Surrogate-model predictions

cubic BN (F$\bar{4}$3m), Fe$_\text{B}$–Hf$_\text{B}$ center by ML-HSE06 (remark: shallow levels aren't counted) → transition level above valence band (0/-1) 5.16 eV
quartz (SiO$_2$) (P3$_2$21), Cr$_\text{i}$–Cu$_\text{i}$ center by ML-HSE06 → binding energy (positive if they attract) (between neutral defects) 1.91 eV
cubic C (Fd$\bar{3}$m), interstitial zinc diffusion, diamond-cubic, q=+1 by ML-r2SCAN → migration barrier 0.84 eV
monoclinic HfO2 (P21/c), F on O's site next to Mn on Hf's site by ML-predicted HSE06 → binding energy (positive if they attract) (F_O(+1) + Mn_Hf(+1) → F_O–Mn_Hf(+2)) -0.11 eV
wurtzite GaN (P6$_3$mc), F$_\text{N}$–S$_\text{N}$ center by ML-predicted HSE06 → binding energy (positive if they attract) (F_N(0) + S_N(+1) → F_N–S_N(+1)) 0.69 eV
tetragonal GeO$_2$ (P4$_2$/mnm), vacancy-mediated bromine diffusion on the oxygen sublattice, rutile, q=+1 by estimated r2SCAN → migration barrier 3.53 eV
4H-SiC (P6$_3$mc), F$_\text{C}$–Cr$_\text{i}$ center by ML-predicted HSE06 (remark: shallow levels aren't counted) → transition level above valence band (0/-1) 2.83 eV
c-Si, N$_\text{Si}$–Fe$_\text{i}$ center by ML-estimated HSE06 → binding energy (positive if they attract) (between neutral defects) 1.31 eV